Estimated by a model fitted to DFT

According to ML-estimated r2SCAN+rVV10, Cmcm HfGe2(010) on R-3m RbSmO2(0001) (remark: this method failed a lab check: work of separation) has a work of separation of 0.45 J m-2.

According to ML-estimated r2SCAN+rVV10, hexagonal AuSn(101̄0) deposited on tetragonal Nb₅Se₄(110) has a work of separation of 1 J m-2.

According to ML-estimated r2SCAN+rVV10, cubic HfB₁₂(111) deposited on tetragonal MoSi₂(110) has a work of separation of 4.17 J m-2.

According to ML-estimated r2SCAN+rVV10, rhombohedral MoB₂(101̄1) deposited on monoclinic MoTe₂(001) has a work of separation of 1.6 J m-2.

According to ML-estimated r2SCAN+rVV10, Fm-3m NaBr(100) on Pm-3m KMgH3(100) has a work of separation of 0.23 J m-2.

At the ML-estimated r2SCAN+rVV10 level, F-43m HoAuSn(110) on P4/nmm BiOCl(001) shows a work of separation of 0.7 J m-2.

At the ML-estimated r2SCAN+rVV10 level, Fm-3m HoS(100) on Pm-3m TmTl(100) shows a work of separation of 1.91 J m-2.

At the ML-estimated r2SCAN+rVV10 level, monoclinic ZrTe₃(001) deposited on hexagonal MoC(101̄0) shows a work of separation of 0.75 J m-2.

According to ML-estimated r2SCAN+rVV10, P63/mmc Ti3AlC2(0001) on P63/mmc Zn(0001) has a work of separation of 3.16 J m-2.

At the ML-estimated r2SCAN+rVV10 level, orthorhombic Ga(111) deposited on tetragonal HfSiO₄(100) (remark: this method failed a lab check: work of separation) shows a work of separation of 0.78 J m-2.

At the ML-estimated r2SCAN+rVV10 level, cubic Gd₂Sn₂O₇(110) deposited on HfO₂(110) (Pca2₁) shows a work of separation of 2.01 J m-2.

According to ML-estimated r2SCAN+rVV10, Ir(111) on TiSi(110) (FeB structure) (remark: this method has passed no lab check, and failed one on pairs that react) has a work of separation of 4.27 J m-2.

According to ML-estimated r2SCAN+rVV10, cubic MgAl₂O₄(110) deposited on orthorhombic LaLuO₃(100) has a work of separation of 2.72 J m-2.

At the ML-estimated r2SCAN+rVV10 level, hexagonal VB₂(101̄1) deposited on hexagonal Sc₂O₂S(0001) (remark: this method failed a lab check: work of separation) shows a work of separation of 0.66 J m-2.

At the ML-estimated r2SCAN+rVV10 level, I4/mcm Co2B(110) on P6/mmm ThNi2(0001) shows a work of separation of 5.57 J m-2.

At the ML-estimated r2SCAN+rVV10 level, orthorhombic V₂C(111) deposited on tetragonal In(110) shows a work of separation of 2.67 J m-2.

At the ML-estimated r2SCAN+rVV10 level, W(110) (Im3̄m) deposited on cubic RuTe₂(110) (remark: this method failed a lab check: work of separation) shows a work of separation of 3.12 J m-2.

At the ML-estimated r2SCAN+rVV10 level, rhombohedral As(0001) deposited on cubic RhSi(100) shows a work of separation of 1.14 J m-2.

At the ML-estimated r2SCAN+rVV10 level, monoclinic Ni₅Ge₃(100) deposited on cubic SnTe(100) (remark: this method failed a lab check: work of separation) shows a work of separation of 1.87 J m-2.

At the ML-estimated r2SCAN+rVV10 level, cubic YPt₂(110) deposited on orthorhombic ZrPtGe(100) shows a work of separation of 3.98 J m-2.

At the ML-estimated r2SCAN+rVV10 level, cubic HfRu(100) deposited on orthorhombic ScGe(111) shows a work of separation of 3.72 J m-2.

According to ML-estimated r2SCAN+rVV10, monoclinic NbAs₂(201̄) deposited on monoclinic Ca₃WO₆(101̄) (remark: this method failed a lab check: work of separation) has a work of separation of 1.07 J m-2.

At the ML-estimated r2SCAN+rVV10 level, I4/m Nb5Te4(110) on Immm K2PtS2(001) (remark: this method failed a lab check: work of separation) shows a work of separation of 0.31 J m-2.

According to ML-estimated r2SCAN+rVV10, hexagonal AlB₂(101̄2) deposited on rhombohedral CuCrO₂(11̄02) (remark: this method failed a lab check: work of separation) has a work of separation of 2.32 J m-2.

According to ML-estimated r2SCAN+rVV10, orthorhombic Cr₃C(011) deposited on orthorhombic ZrSi₂(010) has a work of separation of 4.62 J m-2.